Formula; Space group; Case; Functional; Remark; Result
InAs1−xSbx (x = 0.1875)/AlAs heterostructure, pseudomorphic on In0.875Ga0.125As(001); -; -; ML-HSE06 + spin-orbit coupling; this method failed a lab check; conduction band discontinuity ΔE_c (positive if higher in AlAs) 0.8 eV
Rb2PbCl6; Fm-3m; -; ML-GW (G0W0@r²SCAN); -; predicted bandgap energy 3.5 eV
(110)-oriented BaEu2Mn2O7 surface; Cm; -; ML-r²SCAN+U; -; surface energy 1.1 J/m^2
ScNb2C3; Immm; -; ML-r2SCAN; -; plasma energy 5.1 eV
Ba2VP4HO15; C2/c; neutral P vacancy, P-rich; ML-r2SCAN; -; formation energy E_f 10.6 eV
CuAu(101) deposited on Sn-terminated CaSnO3(010); -; -; ML-r²SCAN+rVV10; this method failed a lab check; interfacial work of separation 1.4 J/m^2
Pr2NiCoO6; R-3; -; ML-HSE06; 4f levels left out; predicted bandgap energy 1.3 eV
glassy titanium silicon scandium oxide (Si/(Ti+Si+Sc) = 0.28, Sc/(Ti+Si+Sc) = 0.24); -; -; an ML model of a learned potential; -; density ρ 3.5 g/cm³
CaMg2N2; P-3m1; point defect Al_Mg; ML-HSE06; further charges may be stable; E(1+/0) - E_VBM 3.3 eV
bilayer Mg2Tl2Se5; -; -; ML-r²SCAN+rVV10; this method failed a lab check; work of adhesion 0.28 J/m^2
Sr3Ca4; I4/mmm; -; ML-r2SCAN; -; formation energy from the elements 0.0 eV per atom
NbMnNi; I-4m2; (116) surface; ML-r2SCAN; -; surface energy 2.4 J/m^2
ordered RhMg0.5Zn1.5; P4/mmm; -; ML-r2SCAN; -; predicted bandgap energy 0.0 eV
Li2MgSiS4; Pc; -; ML-r2SCAN; -; incompressibility 44 GPa
ZnPdSeO6; P42nm; -; ML-r2SCAN; without LO-TO splitting; highest Γ-point phonon frequency 769 1/cm
SrLaHfTaO7; Imma; (010) surface; ML-RPBE; -; DFT-RPBE CO adsorption energy -0.6 eV